Predictions of a model fitted to DFT (not calculations).

- HfTc2O6 in C2/m: ML-r2SCAN and HSE06 high-frequency dielectric constant ε∞ 6.28